Estimates, from a fitted model

Each compound, then its ML-estimated cell parameter a [Å]
cubic HgLa2S4 (#227) 11.50
Yb2AsAu2 (P42/mnm) 6.36
O6H4Br5Te2Mn4 (R-3) 6.66
tetragonal NiTm2In4Ge2 (#139) 4.866
SiBiPt (F-43m) 6.240
rhombohedral Mo0.27Nb0.73Te2 (#160) 4.437
TbAl8W4 (I4/mmm) 7.32
Ce2CuN2 (I4/mmm) 3.872
trigonal MgNb2Ni3O9 (#165) 5.305
tetragonal LiBi(WO4)2 (#88) 5.274
tetragonal Ca2TeI2O3 (#127) 5.920
cubic La21Fe8Bi7B12 (#225) 11.73
tetragonal CdNiGe (#129) 4.437
rhombohedral KCs6Fe3Mo2O14 (#166) 7.35
tetragonal CaGdCoO4 (#139) 3.764
hexagonal GaPdSm (#189) 7.22
trigonal K2NaAg3C6O6 (#162) 7.43
cubic Ni0.6Mn0.4Ag0.01As0.98SeS0.01 (#205) 6.47
hexagonal LiCa5Sn3 (#193) 8.97
hexagonal GdAl2.89Ge0.11 (#194) 6.47
trigonal Ce2SeTe2 (#164) 4.729
hexagonal InHgPd (#189) 7.41
hexagonal W0.9Nb0.1Se2 (#194) 3.253
cubic Cd0.9Al0.1O (#225) 6.158